Machine-learning estimates, not calculations

rutile GeO2, N at an O site paired with an extra, interstitial Li atom by estimated HSE06 (remark: shallow levels aren't counted) => +4/+1 level, VBM-referenced 0.17 eV
4H-SiC, Sc replacing a Si atom next to substitutional Zn on the Si sublattice by ML-predicted HSE06 (remark: shallow levels aren't counted) => ε(-2/-3) referenced to the valence band edge 1.85 eV
wurtzite GaN, nearest-neighbor pair of an extra, interstitial manganese atom and substitutional zinc on the gallium sublattice by surrogate HSE06 (remark: shallow levels aren't counted) => transition level above valence band (+1/0) 2.23 eV
HfO2 (Pca21), As substituting for Hf next to interstitial H by ML-HSE06 (remark: shallow levels aren't counted) => +2/0 ionization level above the VBM 3.1 eV